| Crystal | Space group | Case | Functional | Remark | Ionization potential [eV] |
|---|---|---|---|---|---|
| Cu2 O7 Ra4 | P2₁/c | (010)-oriented surface, from the bulk band edges | ML-r2SCAN | - | 3.08 |
| O11 P2 W2 | P4₂/m | (211)-oriented surface, from the bulk band edges | ML-HSE06 | - | 10.30 |
| C1 F2 Gd1 Y1 | P3m1 | (01-11)-oriented surface, from the bulk band edges | ML-r2SCAN | - | 3.73 |
| BaF₂ (barium fluoride) | Pnma | (100)-oriented surface, from the bulk band edges | ML-r2SCAN | - | 7.92 |
| La1 Na1 Sn1 | F-43m | (110)-oriented surface, from the bulk band edges | ML-r2SCAN | - | 3.34 |
| H3 In2 Na3 O11 V2 | P6₃/m | (0001)-oriented surface, from the bulk band edges | ML-r2SCAN | - | 6.53 |
| HgW2Se2S2 | R-3m | (0001) surface, from the bulk band edges | ML-HSE06 | - | 5.40 |
| Zn(OH)F (zinc hydroxyfluoride) | P2₁2₁2₁ | (100)-oriented surface, from the bulk band edges | ML-r2SCAN | - | 7.15 |
| Al1 Ga1 In2 Mg2 O8 | Cmcm | (010)-oriented surface, from the bulk band edges | ML-HSE06 | - | 8.54 |
| Ba2 F2 O3 Sn1 | Pnma | (210)-oriented surface, from the bulk band edges | ML-r2SCAN | - | 5.54 |
| NaZnSb (sodium zinc antimonide) | Pnma | (102)-oriented surface, from the bulk band edges | ML-r2SCAN | - | 3.52 |
| Bi1 Na4 O8 Y3 | R-3m | (0001)-oriented surface, from the bulk band edges | ML-HSE06 | - | 3.02 |
| Na3CaHP2O8 | P-1 | (001) surface, from the bulk band edges | ML-HSE06 | - | 6.75 |
| In2PbV2O4F6·2H2O | P21/c | (100) surface, from the bulk band edges | ML-r2SCAN | - | 6.41 |
| Hg1 Mg3 Te4 | P-43m | (210)-oriented surface, from the bulk band edges | ML-r2SCAN | - | 6.12 |
| Ba1 F6 Rh2 | P-31m | (10-10)-oriented surface, from the bulk band edges | ML-r2SCAN | - | 5.01 |
| Be1 Na2 O4 Si1 | P2₁/c | (100)-oriented surface, from the bulk band edges | ML-r2SCAN | - | 5.68 |
| Sr3BeO4 | Pbcm | (120) surface, from the bulk band edges | ML-r²SCAN+rVV10 | - | 3.84 |
| Al1 Ba2 Dy1 S5 | Pnma | (011)-oriented surface, from the bulk band edges | ML-r²SCAN+rVV10 | 4f levels left out | 4.82 |
| Ag2 B2 O3 Se1 | C2 | (001)-oriented surface, from the bulk band edges | ML-HSE06 | - | 5.87 |
| Be4 C1 Mg1 N2 | P6₃/mmc | (10-10)-oriented surface, from the bulk band edges | ML-HSE06 | - | 4.05 |
| O5 Pt1 Sr1 Y2 | P4/mbm | (101)-oriented surface, from the bulk band edges | ML-r2SCAN | - | 4.37 |
| As1 Ba5 Cs2 H2 P3 | Imm2 | (103)-oriented surface, from the bulk band edges | ML-HSE06 | - | 2.45 |
| KPrTe2 | Fd-3m | (210) surface, from the bulk band edges | ML-HSE06 | 4f levels left out | 4.85 |